These calculated values have been blurred a little, so none is exact.

Applied to a La$_{Hf}$-Ti$_{Hf}$ pair in ZrHfO$_{4}$ (Pc, alloy in an ordered configuration), approximate PBE0 gives the acceptor level (0/−) above E$_{v}$ as about 1.80 eV.
The approximate r²SCAN functional places the E$_{seg}$ at the most stable site for Sr solute in Pd at 400 K at -1.4 eV.
For a F$_{O}$-La$_{Sr}$ pair in tetragonal TiSrO$_{3}$ (remark: sensitive to the host's soft mode; the perfect host can distort, which the reference lacks), the approximate HSE06 E$_{bind}$ (isolated defects minus complex) for neutral defects is about 0.22 eV.
The value we adopt for the approximate r2SCAN+rVV10 with HSE06 band edges Schottky barrier Φ$_{n}$ of a film of rhombohedral PdCoO$_{2}$(01$\bar{1}$2) on orthorhombic KO(110) (remark: this method failed a lab check: a barrier's change between two metals on one substrate) is 2.96 eV.
What does approximate r2SCAN with HSE06 band edges give for the Schottky barrier Φ$_{p}$ of MoB on Cd2SeTe(110) (remark: this method failed its lab check)? about 1.2 eV.
The metastable double donor level (2+/+) above E$_{v}$ for F on O's site next to interstitial H in HfZrO4 (Pc, an ordered alloy), according to approximate HSE06, is about 5.1 eV.
The approximate r2SCAN+rVV10 with HSE06 band edges value of the CBO (In$_{2}$Se$_{3}$-tet relative to SnSe$_{2}$) for a vertical In2Se3-tet/SnSe$_{2}$ heterostructure of monolayers (remark: unreliable, as it has next to no gap) is 1.5 eV.
